A fitted model's guesses for materials that may not exist (not calculations):

## Sr26CaO27 (#225)
ML-DFT-r2SCAN results
distance to the next conduction band: 0.08 eV

## LuAu2ScSe4 (#14)
ML-r2SCAN+rVV10 results
distance to the next conduction band: 0.05 eV

## Na5AsS4Br2 (#38)
ML-r2SCAN+rVV10 results
distance to the next conduction band: 1.66 eV

## Tl2PdF4 (#139)
ML-DFT-r2SCAN results
distance to the next conduction band: 1.89 eV

## Sr3Ga2P4 (C2/c)
ML-r2SCAN+rVV10 results
distance to the next conduction band: 0.10 eV

## Zn4OSe3 (Pmn21)
ML-r2SCAN+rVV10 results
distance to the next conduction band: 1.50 eV

## Mg3ZrO5 (#7)
ML-DFT-r2SCAN results
distance to the next conduction band: 0.13 eV

## gold(III) iodide (AuI3) (#14)
ML-r2SCAN+rVV10 results
distance to the next conduction band: 0.01 eV

## Na3Pr2(BO3)3 (#14)
ML-DFT-r2SCAN results
distance to the next conduction band: 0.39 eV

## PaOTeAt (#160)
ML-r2SCAN+rVV10 results
distance to the next conduction band: 0.08 eV

## NaLiTa2S4 (#164)
ML-DFT-r2SCAN results
distance to the next conduction band: 0.68 eV

## Rb3PO3Se (#161)
ML-DFT-r2SCAN results
distance to the next conduction band: 1.06 eV